Calculated results with some random noise added

Q: What does approximate HSE06 give for a nitrogen atom occupying an oxygen site in tetragonal GeO2 (remark: N_O(+5) can rearrange into a lower defect; N_O(+5) may not be converged; the host may rearrange around N_O(+4); the host may rearrange around N_O(+5))?
A: The thermodynamic +5/+4 level above the valence band is 0.27 eV.

Task: estimate the approximate HSE06 result for the 0 state of Fe_int in monoclinic ZrO2 (unpaired electrons: 2).
Answer: migration barrier (within the (1 0 0) plane) 2.24 eV

Task: estimate the approximate HSE06 result for B substituting for Si next to a single P atom replacing Si in silicon.
Answer: binding energy (positive if they attract) (B_Si(-1) + P_Si(+1) → B_Si–P_Si(0)) 0.81 eV

Q: What does approximate HSE06 give for Cl on the Se site paired with a Se vacancy carrying total charge +1 in WSe2 (bulk 2H)?
A: The activation energy for migration (within the (0 0 1) plane) is 3.51 eV.

Task: estimate the approximate HSE06 result for F on S's site next to F on S's site in molybdenite (MoS2) (space group P63/mmc).
Answer: neutral binding energy -0.05 eV

Q: What does approximate HSE06 give for the 1NN complex of substitutional Ge on the Ga site with B at a site normally held by Ga in wurtzite GaN?
A: The binding energy for E_F pinned at the valence band's top is -0.11 eV.

Q: What does approximate r2SCAN give for Ti in interstitial configuration, q = +4 in zinc-blende InP?
A: The long-range migration barrier (in all three dimensions) is 2.12 eV.

Task: estimate the approximate HSE06 result for O on N's site next to a vacancy of N in β-Si3N4 (remark: the host may rearrange around O_N–v_N(-4); O_N–v_N(-4) may not be converged; the host may rearrange around O_N(-3); some electrons of O_N(-3) may be the host's own).
Answer: binding energy (positive if they attract) (Fermi level at the conduction band's bottom) 0.02 eV

Task: estimate the approximate HSE06 result for zirconium at an yttrium site next to a V_O vacancy in bixbyite Y2O3.
Answer: binding energy (positive if they attract) (Fermi level at the host's own trapped hole's level) -0.22 eV

Q: What does approximate HSE06 give for the F_O-Sn_Hf complex in monoclinic HfO2?
A: The binding energy of the neutral pair is 0.89 eV.

Q: What does approximate HSE06 give for a nearest-neighbor pair of a missing Si atom and a C atom occupying a Si site in 4H-SiC (space group P63mc) (remark: C_Si–v_Si(+1) can rearrange into a lower defect; C_Si–v_Si can rearrange into a lower defect; v_Si can rearrange into a lower defect)?
A: The binding energy (positive if they attract) (C_Si(0) + v_Si(0) + h⁺ → C_Si–v_Si(+1)) is 0.38 eV.

Q: What does approximate HSE06 give for the +1 state of mobile interstitial Ti in zinc-blende GaAs (unpaired electrons: 3)?
A: The rate-limiting migration barrier (in all three dimensions) is 1.44 eV.

Q: What does approximate HSE06 give for Ge at a C site next to a vacancy on the C site in diamond?
A: The thermodynamic charge transition level (-1/-2) from the valence band is 2.69 eV.

Task: estimate the approximate HSE06 result for a single Zn atom replacing Ga directly beside a vacant P site in zinc-blende GaP (space group F-43m) (remark: v_P can rearrange into a lower defect).
Answer: defect-pair binding energy for Zn_Ga(-1) + v_P(+3) → Zn_Ga–v_P(+2) 1.61 eV

Task: estimate the approximate HSE06 result for the Ga_Si substitutional defect and a single Li interstitial side by side in α-quartz SiO2 (remark: Ga_Si–Li_i(-2) can rearrange into a lower defect; the host may rearrange around Ga_Si–Li_i(-2); some electrons of Ga_Si–Li_i(-2) may be the host's own; Ga_Si–Li_i can rearrange into a lower defect; the host may rearrange around Li_i(-1)).
Answer: binding energy (positive if they attract) (Ga_Si(-1) + Li_i(-1) → Ga_Si–Li_i(-2)) 0.01 eV

Q: What does approximate HSE06 give for a complex of a La_Zr substitution and a W_Hf substitution in HfZrO4 (space group Pc) (an ordered alloy) (remark: some electrons of La_Zr–W_Hf(-4) may be the host's own)?
A: The location of ε(-3/-4) above the valence band edge is 4.81 eV.

Q: What does approximate HSE06 give for sulfur migration by the interstitial mechanism in ZnO (space group P63mc) (wurtzite, charge 0)?
A: The energy barrier for diffusion (excluding formation) (in all three dimensions) is 0.59 eV.

Q: What does approximate HSE06 give for a vacant O site adjacent to Sr on the La sublattice in rhombohedral LaAlO3?
A: The binding energy for E_F pinned at mid-gap is 0.19 eV.

Q: What does approximate HSE06 give for the nearest-neighbour configuration of the H interstitial and the H interstitial in zircon, ZrSiO4?
A: The energy lowering upon pairing, H_i(-1) + H_i(-1) → H_i–H_i(-2) is -0.25 eV.

Q: What does approximate r2SCAN give for Ru migration by the interstitial mechanism in AlN (space group P63mc) (wurtzite, charge +1, unpaired electrons: 1) (remark: r2SCAN's barrier changed by +0.38 eV from the smaller supercell to the larger, so it may not be converged in the cell's size; The lowest form's or the saddle's largest moves, in the smaller cell and then in HSE06, add up to over 0.8 Å, so HSE06's value is less sure)?
A: The activation energy for migration (within the (0 0 1) plane) is 1.77 eV.

Q: What does approximate HSE06 give for N on the O sublattice as a nearest neighbour of Si at a site normally held by Hf in hafnon (HfSiO4)?
A: The binding energy of the +3 complex is 4.2 eV.

Task: estimate the approximate HSE06 result for a vacancy on the nitrogen site beside carbon in place of one boron atom in BN (space group F-43m) (remark: C_B–v_N(-2) can rearrange into a lower defect; the host may rearrange around C_B–v_N(-2); C_B–v_N can rearrange into a lower defect).
Answer: distance of the 0/-2 level below the conduction band 0.86 eV

Task: estimate the approximate HSE06 result for a vacant Al site beside Hf in place of one Al atom in θ-Al2O3 (remark: v_Al(-3) may not be converged).
Answer: binding energy (positive if they attract) (Fermi level at the conduction band's bottom) -0.14 eV